Output of a DFT surrogate (not first-principles results):

formula	symmetry	case	method	ionization energy [eV]
GaZn₂AgTe₄	I4̄2m, tetragonal	(001) slab, from the bulk band edges	ML-HSE	5.28
CuSr₃SiO₆	C2/c, monoclinic	(010) slab, from the bulk band edges	ML-HSE	3.98
ordered Se₂.₅S₆.₅Zr₂	I4/mmm, tetragonal	(001) slab, from the bulk band edges	ML-r2SCAN+rVV10	5.69
Ga₂Se₅	I4/m, tetragonal	(100) slab, from the bulk band edges	ML-r2SCAN+rVV10	6.29
C₄H₅HgO₂	C2/c, monoclinic	(100) slab, from the bulk band edges	ML-HSE	6.66
CsHSi2O5	Pnma	(011) surface, from the bulk band edges	ML-r²SCAN	6.31
GaWSnO6	P42nm	(110) surface, from the bulk band edges	ML-HSE	7.07
BeSiN2	I-42d	(110) surface, from the bulk band edges	ML-r²SCAN	7.15
ScSr₂TlO₅	Ima2, orthorhombic	(010) slab, from the bulk band edges	ML-r²SCAN	5.77
ScYO3	Pnma	(010) surface, from the bulk band edges	ML-r²SCAN	4.88
LuAgS₂	R3̄m, rhombohedral	(101̄0) slab, from the bulk band edges	ML-HSE	6.49
PbAg₄₀Si₇O₃₂	Cm, monoclinic	(010) slab, from the bulk band edges	ML-HSE	6.08
Y₂GeO₅	P2₁/c, monoclinic	(102) slab, from the bulk band edges	ML-HSE	7.65
Na3TlS3	C2/c	(001) surface, from the bulk band edges	ML-HSE	5.24
Al₂PbS₄	Pnma, orthorhombic	(001) slab, from the bulk band edges	ML-HSE	6.53
B4AsP3	Pmn21	(120) surface, from the bulk band edges	ML-HSE	5.24